Estimated by a model fitted to DFT

Formula	Space group	Case	Functional	Remark	Result
bulk 2H-MoS2	-	Al_Mo substitutional defect paired with the V_Mo defect at nearest-neighbour distance	estimated HSE06	shallow levels aren't counted	transition level below conduction band (-2/-3) 0.61 eV
monoclinic HfO2	P21/c	extra K atom between lattice sites directly beside the Ba_Hf substitutional defect	estimated HSE06	-	binding energy (positive if they attract) (Ba_Hf(-2) + K_i(+1) → Ba_Hf–K_i(-1)) 0.78 eV
zinc-blende InP	-	one Re atom in place of a host In atom paired with a single H interstitial at nearest-neighbour distance	ML-estimated HSE06	shallow levels aren't counted	transition level below conduction band (+2/+1) 1.03 eV
zinc-blende GaSb	-	complex of Al substituting for Ga and Ga on the Sb site	estimated HSE06	shallow levels aren't counted	0/-1 level, VBM-referenced 0.18 eV
cubic In2O3	-	P substituting for O paired with a single Se atom replacing O at nearest-neighbour distance	surrogate HSE06	-	Fermi-level-dependent binding energy at mid-gap 0.55 eV
wurtzite BeO	-	S atom occupying an O site beside Cd in place of one Be atom	ML-predicted HSE06	-	pair binding energy at total charge +2 1 eV
3C-SiC	F-43m	B on Si's site next to P on C's site	surrogate HSE06	shallow levels aren't counted	+1/0 level relative to the VBM 0.05 eV
C	Fd-3m	nearest-neighbor pair of a gallium atom occupying a carbon site and bismuth on the carbon site	ML-HSE06	shallow levels aren't counted	energy of the 0/-1 transition above the valence band top 4.44 eV
Si (silicon)	-	Si interstitial paired with the vanadium interstitial	surrogate DFT-HSE06	-	association energy (isolated defects minus complex) for neutral pair from neutral constituents 2.46 eV
rutile GeO2	P42/mnm	nearest-neighbor pair of interstitial copper and cadmium in place of one germanium atom	ML-estimated HSE06	-	pair binding energy at total charge -1 1.23 eV
tetragonal SrTiO3	I4/mcm	C_O-V_O pair	ML-predicted HSE06	shallow levels aren't counted	position of the +2/0 level above the VBM 2.7 eV
alpha-SnO	P4/nmm	first-neighbour pair formed by an interstitial Li atom and interstitial N	ML-HSE06	shallow levels aren't counted	+2/0 level relative to the VBM 0.03 eV
orthorhombic Si2N2O	-	interstitial Ru with charge +2	surrogate HSE06	-	migration energy 0.89 eV
ZnSe	-	S_Se–V_Se complex with charge 0, zinc-blende	surrogate r2SCAN	-	migration energy 2.18 eV
Ru	-	Ru-site S with an adjacent Ru vacancy, hcp	estimated r2SCAN	-	hopping barrier for long-range diffusion 1.77 eV
α-Al2O3	R-3c	first-neighbour pair formed by Hf at a site normally held by Al and substitutional Br on the O site	surrogate HSE06	shallow levels aren't counted	energy of the +2/+1 transition above the valence band top 6.02 eV
α-quartz SiO2	-	nearest-neighbor pair of a Na interstitial and the O vacancy	surrogate HSE06	-	binding energy with pair and constituents neutral 1.35 eV
monoclinic ZrO2	-	one F atom in an interstitial position with the Sn_Zr substitutional defect as its nearest neighbour	ML-predicted HSE06	-	binding energy when E_F lies at mid-gap 0.09 eV
cuprite Cu2O	-	nearest-neighbor pair of a H interstitial and C substituting for O	ML-estimated HSE06	-	energy released by the reaction C_O(0) + H_i(+1) → C_O–H_i(+1) 0.56 eV
β-Ga2O3	-	missing Ga atom beside substitutional C on the O sublattice	ML-HSE06	-	association energy for C_O(+4) + v_Ga(0) → C_O–v_Ga(+4) 7.1 eV
C-type Y2O3	-	sulfur on the oxygen site next to a hydrogen atom at an interstitial site	ML-predicted HSE06	shallow levels aren't counted	ε(+1/-1) measured down from the conduction band edge 2.08 eV
h-BN	P63/mmc	Al replacing a B atom paired with a Na interstitial	surrogate HSE06	-	binding energy (positive if they attract) (Al_B(0) + Na_i(+1) → Al_B–Na_i(+1)) 0.52 eV
MgO	Fm-3m	Al_Mg substitution next to a chlorine atom at an interstitial site	ML-estimated HSE06	-	binding energy for E_F pinned at mid-gap 0.26 eV
2H-WS2	P63/mmc	F on S's site next to Mo on W's site	ML-estimated HSE06	-	binding energy at E_F = the valence band's top -0.03 eV
CuAu-type InGaAs2	-	Ga on In's site next to interstitial N, an ordered alloy	estimated HSE06	-	complex binding energy for total charge 0 0.46 eV
Sc2O3	-	0 state of Te(O) diffusing via V(O), bixbyite	ML-r2SCAN	-	activation energy for migration 3.03 eV
HfZrO4	Pc	vacancy of Zr next to interstitial Na, an ordered alloy	ML-estimated HSE06	shallow levels aren't counted	0/-1 level relative to the VBM 1.45 eV
diamond-cubic Ge	-	substitutional chromium on the germanium sublattice paired with substitutional copper on the germanium sublattice	surrogate HSE06	-	binding energy, neutral complex from neutral partners 0.66 eV
rhombohedral LaAlO3	-	Mo on La's site next to interstitial Cu	ML-estimated HSE06	shallow levels aren't counted	transition level above valence band (-2/-3) 5.23 eV
crystalline InGaZnO4, with Ga and Zn ordered in rows	-	B at a Zn site paired with a F_i interstitial	ML-estimated HSE06	-	binding energy of the pair in charge state 0 0.83 eV
wurtzite AlN	P63mc	As_N-Ti_Al complex	surrogate HSE06	-	reaction energy gain for As_N(0) + Ti_Al(0) → As_N–Ti_Al(0) 0.49 eV
CaF2	-	S interstitial in charge state +2, fluorite-type	surrogate r2SCAN	-	migration energy 1.43 eV